These calculated values have been blurred a little, so none is exact.

Approximate r2SCAN+rVV10 | rhombohedral AlF3(10-14)/rhombohedral SrCN2(01-12) | work of interfacial separation | about 1.04 J/m2
The approximate r2SCAN+rVV10 functional places the work of separation (WoS) for Co(0001) on WO3(001) (monoclinic tungsten trioxide structure) (remark: this method failed a lab check: a work of adhesion's change between two substrates) at 0.82 J/m2.
With the approximate r2SCAN+rVV10 functional, the work of interfacial separation for trigonal Ta2C(10-10)/trigonal La2O2S(01-11) (remark: this method failed a lab check: work of separation) works out to 1.8 J/m2.
If you need the work of interfacial separation for tetragonal AlGaAs2(112) [zincblende (110)]/cubic La2O3(110), approximate r2SCAN+rVV10 gives about 1.11 J/m2.
This section concerns orthorhombic Ru2Si(010)/tetragonal MoO2(100), whose work of interfacial separation in approximate r2SCAN+rVV10 is about 2.22 J/m2.
For α-Al(111)/trigonal HfSe2(0001) (remark: this method failed a lab check: work of separation), approximate r2SCAN+rVV10 gives the work of interfacial separation as 0.13 J/m2.
With exchange and correlation described by approximate r2SCAN+rVV10, the work of interfacial separation for orthorhombic Ag3PS4(010)/orthorhombic Cd2GeAs4(100) is 0.38 J/m2.
[approximate r2SCAN+rVV10] The work of interfacial separation for R-3m Sb2Te3(0001) on P-3m1 La2O3(01-11) is 0.6 J/m2.
For the work of interfacial separation of orthorhombic ScAlN2(010) [wurtzite (10-10)]/cubic CsCl(110), approximate r2SCAN+rVV10 yields 0.20 J/m2.
As for β-Co(111)/cubic LaSe(100), the work of interfacial separation with approximate r2SCAN+rVV10 comes out at about 1.71 J/m2.
For the work of interfacial separation for tetragonal Cu2HgSiTe4(001)/L-Mg2NF(001), the approximate r2SCAN+rVV10 value is about 0.8 J/m2.
If approximate r2SCAN+rVV10 is used for the Ru(0001)/TaN-terminated ε-TaN-structured TaN(11−21) interface, the resulting work of separation (WoS) is 3.79 J/m2.
Evaluating the work of interfacial separation for R3m InSe(0001) on P63mc CdS(10-10) with approximate r2SCAN+rVV10 gives about 0.60 J/m2.
Estimated work of interfacial separation for orthorhombic Y3Ge4(001)/trigonal MgO2H2(0001) (remark: this method failed a lab check: work of separation) (approximate r2SCAN+rVV10): 0.9 J/m2.
For the work of separation (WoS) for Cu(111) on HfO2(−111) (baddeleyite structure) (remark: this method failed a lab check: a work of adhesion's change between two substrates), the approximate r2SCAN+rVV10 value is about 0.99 J/m2.
In the approximate r2SCAN+rVV10 description of β-Mn-type Mo3Al2C(100)/cubic RuGe(100) (remark: this method failed a lab check: work of separation), the work of interfacial separation is 4.32 J/m2.
